Learned estimates of DFT results for known or invented materials (not simulated directly).

## MnFeTePdRh$_2$ (No. 38)
ML-DFT (r2SCAN) results
reflectivity at 650 nm: 55.0 %

## Ca5Al6Ni4P4Au2 (P212121)
ML-DFT (r2SCAN) results
reflectivity at 650 nm: 47.3 %

## PaCuAl3 (I4mm)
ML-DFT (r2SCAN) results
reflectivity at 650 nm: 58.3 %

## La$_3$Sc$_6$CuPd$_5$Rh$_3$ (No. 123)
ML-DFT (r2SCAN) results
reflectivity at 650 nm: 53.9 %

## BiAsSe$_2$ (No. 38)
ML-DFT (r2SCAN) results
reflectivity at 650 nm: 49.5 %

## Sc$_2$Mn$_5$C$_4$ (No. 69)
ML-DFT (r2SCAN) results
reflectivity at 650 nm: 49.7 %

## NiSb$_8$Pt$_7$ (No. 187)
ML-DFT (r2SCAN) results
reflectivity at 650 nm: 65.8 %

## SrPtCo$_2$Sn (No. 107)
ML-DFT (r2SCAN) results
reflectivity at 650 nm: 55.9 %

## Mg3Zn8Sn (P3m1)
ML-DFT (r2SCAN) results
reflectivity at 650 nm: 82.4 %

## ScRu$_2$Ga$_2$ (No. 71)
ML-DFT (r2SCAN) results
reflectivity at 650 nm: 58.2 %

## Zr$_2$TiRu$_3$ (No. 71)
ML-DFT (r2SCAN) results
reflectivity at 650 nm: 55.9 %

## Sr$_2$Ca$_2$Au (No. 12)
ML-DFT (r2SCAN) results
reflectivity at 650 nm: 69.6 %

## Y$_2$VGa$_9$ (No. 123)
ML-DFT (r2SCAN) results
reflectivity at 650 nm: 64.5 %

## ErFe2Ga2 (I4/mmm, tetragonal)
ML-DFT (r2SCAN) results
reflectivity at 650 nm: 55.6 %

## Nb$_2$PdAu (No. 38)
ML-DFT (r2SCAN) results
reflectivity at 650 nm: 61.0 %

## Pd8GaTe2 (C2/m)
ML-DFT (r2SCAN) results
reflectivity at 650 nm: 57.9 %

## C$_7$Rh$_5$ (No. 12)
ML-DFT (r2SCAN) results
reflectivity at 650 nm: 53.2 %

## Ba$_2$Fe$_2$Ge$_2$O (No. 139)
ML-r2SCAN+rVV10 results
reflectivity at 650 nm: 40.7 %

## Na$_2$AgSn$_2$ (No. 141)
ML-r2SCAN+rVV10 results
reflectivity at 650 nm: 36.6 %

## Y$_2$CuNi$_2$P$_4$Rh (No. 166)
ML-DFT (r2SCAN) results
reflectivity at 650 nm: 47.4 %

## Ta5Sc6Ga (Immm)
ML-DFT (r2SCAN) results
reflectivity at 650 nm: 58.2 %

## SrScCu$_2$Ge$_2$ (No. 164)
ML-DFT (r2SCAN) results
reflectivity at 650 nm: 48.7 %

## LaCr2B2 (I4/mmm)
ML-DFT (r2SCAN) results
reflectivity at 650 nm: 50.9 %

## NiRh$_3$Ge$_4$ (No. 26)
ML-DFT (r2SCAN) results
reflectivity at 650 nm: 50.9 %